Within ML-HSE06, monoclinic AgCd₂Ga₂NaTe₆ (space group Cc) is found to have a predicted E_g of 1.6 eV.
triclinic Bi₃F₁₁O (space group P1̄) was studied in ML-HSE06, where its predicted E_g equals 2.8 eV.